ML estimates for real and hypothetical materials (not simulated directly).

With ML-r²SCAN, we obtain for CaCoGe3 (space group Cmmm) a phonon-limited resistivity at 300 K of 41 μΩ cm. With an ML model of the study of adsorption in HSE06 (starting from r2SCAN's structures), we obtain for a (101)-oriented surface of orthorhombic ordered Hf₀.₅Ti₀.₅Ge₂ (space group F222) an adsorption energy of Cl by HSE06 of -1.5 eV. Calculations on tetragonal GeO₅SiZn (space group P4/ncc) with ML-r2SCAN+rVV10 yield a bulk modulus of 118 GPa. With ML-HSE, we obtain for monoclinic ErFO₃Se (space group P2₁/c) an electronic permittivity of 3.3. With ML-r2SCAN+rVV10, we obtain for tetragonal N₆SmTi₄ (space group I4/mmm) a bulk modulus of 235 GPa. With ML-r²SCAN, we obtain for tetragonal AgFe₄ (space group I4/m) a phonon-limited resistivity at 300 K of 7 μΩ cm. With ML-HSE06 on a learned potential's paths, we obtain for Sr migration by the interstitial mechanism in Sr2OS (space group I-42d) (charge: 2, path: the easiest) a migration barrier of 0.6 eV. Calculations on orthorhombic FeO₄SnZn (space group Imma) with ML-r2SCAN+U and HSE06 yield a static permittivity of 10. Calculations on a (0001)-oriented surface of rhombohedral Bi₂CaO₄ (space group R3̄m) (from the bulk band edges) with ML-HSE yield an ionization energy of 5.0 eV. Calculations on rhombohedral CuIn₄MnSe₈ (space group R3̄m) with ML-r²SCAN yield a plasma frequency of 1.5 eV. With ML-r²SCAN, we obtain for orthorhombic CoCr₂S₃Se (space group Imm2) a mean electron mass of 2.6 m_e. With ML-r²SCAN, we obtain for trigonal Ba₄Ge₁₂O₃₆Sn₃Ti (space group P312) a mean lattice thermal conductivity with one isotope of each element at 300 K by the Boltzmann equation in r2SCAN of 3 W/(m K). Calculations on triclinic RbS₄Tl (space group P1) with ML-r2SCAN+rVV10 yield an estimated band gap of 1.7 eV. Calculations on a (110)-oriented surface of cubic barium peroxide (BaO₂) (space group Pa3̄) with ML-r2SCAN+rVV10 yield an ionization energy of 3.0 eV. Calculations on non-crystalline Al-Sr-Zr-O (cation ratio Al:Sr:Zr = 80:12:8) with ML-r2SCAN+rVV10 (remark: a learned potential made the glass) yield a formation energy of -3.3 eV/atom. With ML-r²SCAN, we obtain for tetragonal Br₆Cl₈Hg₃P₄ (space group P4₂22) a bulk modulus of 9 GPa. Calculations on rhombohedral Sr₂Zn₇ (space group R3̄m) with ML-r2SCAN, quasi-harmonic to first order yield a mean linear thermal expansion at 300 K by r2SCAN of 23 10⁻⁶/K. Calculations on amorphous As19Si6Sb75 with ML-r2SCAN with HSE06's shift (remark: a learned potential made the glass; this method failed a lab check) yield an estimated Tauc gap of 0.4 eV. Calculations on VRh8Ga2 (space group C2/m) with ML-r²SCAN yield a shear modulus of 99 GPa. With ML-HSE, we obtain for Ag2ZnSnTe4 (space group I-42m) an estimated band gap of 0.3 eV. With ML-HSE, we obtain for Zn incorporated on the Sc sublattice (ZnSc) in monoclinic BaO₁₀Sc₂Si₃ (space group P2₁/m) (remark: further charges may be stable) a transition level above valence band (+1/0) of 0.4 eV. Calculations on triclinic AgCaCu₂Ge₂O₈Y (space group P1̄) with ML-r²SCAN yield an electronic permittivity of 4.3. With ML-r²SCAN, we obtain for tetragonal CuNiSi₂ (space group P4₂/nmc) a phonon-limited resistivity at 300 K of 12 μΩ cm. With ML-r²SCAN, we obtain for trigonal Ge₂Se₆SnZr (space group P312) an energy of formation of -0.7 eV/atom.